Surrogate-model predictions

ML-predicted r2SCAN+rVV10 gives Ag(111) on GeO2(100) (rutile structure) (remark: this method failed a lab check: a work of adhesion's change between two substrates) a work of separation of 0.63 J/m².
ML-predicted r2SCAN+rVV10 gives P63/mmc Tl(10-11) on Fm-3m ThGe(100) a work of separation of 1.13 J/m².
ML-predicted r2SCAN+rVV10 gives germanium(111) (Fd$\bar{3}$m) with a Nb$_5$Se$_4$(100) (I4/m) overlayer (remark: this method failed a lab check: work of separation) a work of separation of 0.87 J/m².
ML-predicted r2SCAN+rVV10 gives zirconium disilicide (001) (Cmcm) with a HfSiS(001) (P4/nmm) overlayer a work of separation of 0.8 J/m².
ML-predicted r2SCAN+rVV10 gives the interface between zirconium(0001) and Sr-terminated strontium molybdate(IV) (001) (cubic perovskite structure) (remark: this method has passed no lab check, and failed one on pairs that react) a work of separation of 1.94 J/m².
ML-predicted r2SCAN+rVV10 predicts that barium titanate (100) (P4mm) with a TaNi$_2$(001) (I4/mmm) overlayer (remark: this method failed a lab check: work of separation) has a work of separation of 2.24 J/m².
ML-predicted r2SCAN+rVV10 gives tungsten disilicide (001) (I4/mmm) with an iridium oxide (110) (P4$_2$/mnm) overlayer a work of separation of 4.21 J/m².
ML-predicted r2SCAN+rVV10 predicts that RbSmSe$_2$(0001) (R$\bar{3}$m) with a PtCoO$_2$(0001) (R$\bar{3}$m) overlayer (remark: this method failed a lab check: work of separation) has a work of separation of 1.13 J/m².